A fitted model's guesses for possibly hypothetical materials (not simulated directly).

We ran ML-HSE06 on Zn5TeS6 (space group C2/c, monoclinic) and found that its estimated band gap is 1.40 eV. We ran ML-r2SCAN+rVV10 with HSE06 band edges on platinum silicide (100) on GeAsSe(001) (remark: this method failed a lab check) and found that its n-type SBH is 0.94 eV. When KCdBr3 (space group Pnma, orthorhombic) is calculated with ML-r2SCAN+rVV10, the average electron effective mass is 0.39 m₀. We ran ML-r2SCAN on AsZn2NbO6 (space group P-1, triclinic) and found that its εs is 18.0. We ran ML-r2SCAN+U on Sr3FeRhO6 (space group R-3c) and found that its E_f is -2.43 eV per atom. We ran ML-r2SCAN on Bi3CuO6 (space group P2/m, monoclinic) and found that its bulk elastic modulus is 88 GPa. We ran an ML model of a dielectric-dependent hybrid+SOC on the silver tantalate/lead titanate heterojunction, (001) orientation, at the in-plane lattice constant of Sr0.5Ca0.5ZrO3 (remark: this method failed a lab check) and found that its band offset VBM(first layer) − VBM(second layer) is -0.51 eV. When CaNi2(PO4)2·2H2O (space group C2/m, monoclinic) is calculated with ML-r2SCAN+U, the effective mass of a hole (m*h) is 5.5 m₀.